README: all listed values are machine-learned estimates of what the stated method would give and should not be cited as calculations or measurements. Some random noise has been added.

In the estimated HSE06 description of an interstitial Nb atom paired with the Ca_Ge substitutional defect at nearest-neighbour distance in SiGe, ordered as zinc blende (the real alloy is random), the pair binding energy (energy of the isolated neutral defects minus that of the neutral pair) is 1.9 eV.
The relaxed work of separation (cost per unit area of detaching the film, with the impurity on the more favourable face) for Au(001) on aluminium diboride-type ScB2(10-11) with Si at a coverage of 1 ML where the two meet (remark: not checked against measurements), according to estimated r2SCAN, is 1.7 J/m².
In this work, the pairwise binding energy for a complex of substitutional C on the Ge site and Br on the Si sublattice at nearest-neighbour separation in SiGe, ordered as zinc blende (the real alloy is random) (remark: all defects neutral) at the estimated HSE06 level is about 0.9 eV.
For a vacancy decorated with one Zn and two Bi on adjacent substitutional sites in silicon (remark: all defects neutral), the total cluster binding energy expected from estimated HSE06 is about 5.91 eV.
In this work, the work of separation (relaxed, with the impurity staying on whichever surface gives the lower energy) for AgMg(110)/Si-ended Ti3SiC2(0001) (312 MAX structure) with H at a dose of 1.3e15 cm^-2 between film and substrate (remark: not checked against measurements) at the estimated r2SCAN level is 0.3 J/m².
[estimated HSE06] The defect binding energy (pair and separate parts all uncharged, positive means bound) for an extra Cl atom on the monolayer and Pd occupying one W site on neighbouring sites in monolayer WSe2 is 1.6 eV.
